Output of a DFT surrogate for possibly hypothetical materials

A Mg atom occupying an Al lattice site in Y<sub>3</sub>Al<sub>5</sub>O<sub>12</sub> (#230) was studied in ML-r2SCAN with HSE06 band edges (remark: further charges may be stable), where its charge-state transition level (0/−) under the CBM equals 5.19 eV.

A Ti atom occupying an Al lattice site in AlAsO<sub>4</sub> (#11) was studied in ML-DD-RSH-CAM (remark: further charges may be stable), where its charge-state transition level (0/−) under the CBM equals 0.78 eV.